Surrogate-model predictions

tetragonal zirconium(IV) oxide in P42/nmc, O-vacancy-assisted migration of O-site As, q=-1 by ML-predicted r2SCAN meta-GGA → migration barrier 2.86 eV